# Estimates from a network trained on simulations for known or invented materials

When Tl3CeCl7 (Cm) is calculated with ML-r2SCAN+rVV10 shifted to the HSE06 gap, the ideal PCE at 0.5 μm absorber thickness (direct transitions only) is 17.1 %.
We ran ML-r2SCAN+U shifted to the HSE06 gap on Co3Ta(PO4)4 (Pm) and found that its ideal PCE at 0.5 μm absorber thickness (direct transitions only) is 19.8 %.
We ran ML-r2SCAN shifted to the HSE06 gap on RbIn(SiO3)2 (R-3) and found that its ideal PCE at 0.5 μm absorber thickness (direct transitions only) is 0.0 %.
When Ag3NbS4 (P-43m) is calculated with ML-r2SCAN+rVV10 shifted to the HSE06 gap, the ideal PCE at 0.5 μm absorber thickness (direct transitions only) is 3.4 %.